These calculated values have been blurred a little, so none is exact

Within approximate DFT-r2SCAN, Be_i diffusion in lanthanum aluminium oxide (space group R-3c) (rhombohedral, doubly positive) is found to have a three-dimensional migration energy of 1.07 eV.

Within approximate DFT-HSE06, Si on Al's site next to Si on Al's site in alpha-Al2O3 (space group R-3c) is found to have a binding energy E_b (E_F at midgap, energy released on pairing) of -0.46 eV.